Surrogate-model predictions

| compound | symmetry | system | functional | remark | result |
|---|---|---|---|---|---|
| SiC | F-43m | Cd_Si with a neighbouring V_Si in charge state +1, 3C | surrogate HSE06 | - | energy barrier for diffusion (excluding formation) 5.8 eV |
| zinc-blende GaP | - | Y_Ga-Be_i complex | ML-predicted HSE06 | shallow levels aren't counted | location of ε(+2/0) above the valence band edge 1.29 eV |
| SiGe, ordered as zinc blende (the real alloy is random) | - | Zn substituting for Si next to a vacancy on the Si site | surrogate HSE06 | - | stabilization energy of the pair in Zn_Si(0) + v_Si(+1) → Zn_Si–v_Si(+1) 0.71 eV |
| rhombohedral perovskite LaAlO3 | - | interstitial Li and Ge substituting for Al on neighbouring sites | surrogate HSE06 | - | binding energy for all-neutral constituents 0.27 eV |